tetragonal Ni2MoO4 in P4122 by ML-r²SCAN+U and HSE06 => frequency of the highest polar LO mode 732 cm^-1
tetragonal Zr2Te in P4/nmm by ML-r²SCAN+rVV10 => ε″ (interband, 2 eV) 15.9
triclinic LaTi3V5Si12Ir2 in P1 by ML-r²SCAN => net magnetization 0.009 T
Al (111) deposited on W2B (101) by ML-r²SCAN+rVV10 (remark: this method failed a lab check) => contact angle (CA) 0 degrees
monoclinic Zr2CoZn3 in C2/m by ML-r²SCAN => resistivity × MFP along the best axis 16.1 ×10⁻¹⁶ Ω m²
orthorhombic BaCo2S4 in Pmmn, T = 300 K by ML-r²SCAN => median phonon MFP for thermal transport 29.8 nm
orthorhombic RuCuSb in Cmcm by ML-r²SCAN => current spin polarisation P 14 %
monoclinic Sc2Fe2NiPt in Cm by ML-r²SCAN => second-order elastic constant C11 211 GPa
triclinic Hg4Zn3BeSe8 in P1 by ML-r²SCAN+rVV10 and r²SCAN => maximum longitudinal piezoelectric strain constant 4.8 pC/N
tetragonal Tb2Ga2Pd9Rh3 in I41/amd by ML-r²SCAN => ε″ (interband, 1.25 eV) 33.4
orthorhombic Sr7Cu4H28O26 in Immm by ML-r²SCAN => net magnetization 0.013 T
cubic Ca8GaGe3 in Pm-3m by ML-r²SCAN => ε″ (interband, 0.75 eV) 5.01
orthorhombic SrBaTeSe in Pmm2 by ML-r²SCAN+rVV10 shifted to the HSE06 gap => optical constant n at 589 nm 2.43
film of trigonal Se (10-10) on orthorhombic SiS2 (010), coincidence cell 3 by ML-r²SCAN+rVV10 => interface dipole barrier 0.12 eV
triclinic Sn12H15N3O in P-1 by ML-r²SCAN+rVV10 => estimated Eg^dir 1.48 eV
tetragonal Yb2Ni4InAs3 in P-4m2 by ML-r²SCAN => minimum principal-axis bare plasma energy ħω_p,min 3.32 eV